Formula & Space group & System & Method & Ionization potential (IP) [eV] \\
\hline
HgGaPSe(11-20) slab & R3m & - & ML-r²SCAN & 5.54 \\
Tl2ZnBr4(30-1) slab & P21/m & - & ML-r2SCAN+rVV10 & 6.47 \\
Cd4V2O9(01-12) slab & P-3c1 & - & ML-r2SCAN+U & 6.10 \\
Sr2Ga2Se5(100) slab & Pbca & - & ML-r2SCAN+rVV10 & 5.07 \\
SrAl2O4 & R-3m & (0001) surface & ML-r2SCAN+rVV10 & 5.26 \\
Na4ZnWO6(10-1) slab & C2 & - & ML-r2SCAN+rVV10 & 4.62 \\
pyrochlore Lu2Mn2O7(211) slab & - & - & ML-r²SCAN & 5.20 \\
ScLaTe3(10-11) slab & P-3m1 & - & ML-r2SCAN+rVV10 & 5.37 \\
KInSb3P(100) slab & P21/m & - & ML-r²SCAN & 3.44 \\
CsAgCdSe2 & Cccm & (010) surface & ML-r2SCAN+rVV10 & 3.08 \\
AgZn2BiO4(110) slab & Pmn21 & - & ML-r2SCAN+rVV10 & 5.44 \\
C4H6AuClN2(001) slab & P-1 & - & ML-r2SCAN+rVV10 & 6.19 \\